Machine-learning estimates for materials that may not exist.

melt-quenched amorphous 45.3TiO2–38.4HfO2–8.7Al2O3–7.6La2O3 (mol%) by ML-r2SCAN with HSE06's shift (remark: a learned potential made the glass; this method failed a lab check) → estimated Tauc gap 4.35 eV
I4/mmm Nd2O2Te(103) on Fd-3m Si(110), fit 3 by ML-r2SCAN+rVV10 with HSE06 band edges (remark: 4f levels left out) → valence offset (film less substrate) -0.75 eV
Si0.78125Ge0.21875/Si0.78125Ge0.125Sn0.09375 heterojunction grown on Si0.5625Ge0.4375(110) by ML-HSE06 + spin-orbit coupling (remark: this method failed a lab check) → hole barrier from the first layer into the second -0.21 eV
ZnSc2O4 (space group Fd-3m), (100) surface by an ML model of the study of adsorption in HSE06 (starting from r2SCAN's structures) → adsorption energy of OH by HSE06 1.43 eV
amorphous Si12As13Te75 by ML-r2SCAN+D3 (remark: a learned potential made the glass) → formation energy 0.08 eV/atom
C8H6N4(11-1) slab (space group #2) by ML-r2SCAN+rVV10 → ionization energy 6.26 eV
Zr (space group P63/mmc), dilute Mn solute by ML-r2SCAN → heat of solution from its element 0.36 eV
monolayer GaSe on VTe2 by ML-r2SCAN+rVV10 with HSE06 band edges (remark: this method failed a lab check) → electron barrier 1.42 eV